Estimates from a network trained on simulations.

Calculations on a Zn-on-Te antisite defect in Be1 Te3 Zn2 (Cc, no. 9) with ML-DD-RSH-CAM (remark: further charges may be stable) yield an acceptor ionization energy (0/-) of 1.70 eV. With ML-r²SCAN, we obtain for Li1 O5 P1 Se1 (P-1, no. 2) a static εr of 8.4. With ML-r²SCAN, we obtain for Y2Hf3Te2 (Pmmm) a shear elastic modulus of 42.5 GPa. Calculations on Au3 Ge4 La2 Mn1(113) surface (P-4m2, no. 115) with ML-r²SCAN yield a work function Φ of 3.97 eV. With ML-r²SCAN, we obtain for ordered Al0.5Ga0.5AgTeSe(100) surface (P1, no. 1) a surface energy σ of 0.34 J/m2. Calculations on Al3 Ge1 In2 N7 Zn1 (Pmmm, no. 47) with ML-r²SCAN yield an electron band mass of 0.235 m0. With ML-r²SCAN, we obtain for Ba3 Bi2 O9 Te1(10-10) surface (P-3c1, no. 165) (from the bulk band edges) an ionisation energy of 4.17 eV. Calculations on a RhTe2/c-BN(001) Schottky junction with ML-r²SCAN with HSE06 band edges (remark: this method failed a lab check) yield an electron barrier height of 3.46 eV. With ML-HSE06+SOC, we obtain for an InP/AlAs heterostructure grown on InP(001) (remark: this method failed a lab check) a valence band offset Ev(InP) − Ev(AlAs) of -0.07 eV. With ML-HSE06, we obtain for Ge3 K1 O9 Ta1 (P-6c2, no. 188) an ε∞ of 2.85. Calculations on Ba2 Ge3 Ir1 Mg13 Ni1 Pt4 (P-4m2, no. 115) with ML-r²SCAN yield an estimated energy band gap of 0.00 eV. With ML-r²SCAN, we obtain for the (0001) surface of Al2Ge2O7 (P-31m) an ionisation energy of 8.28 eV.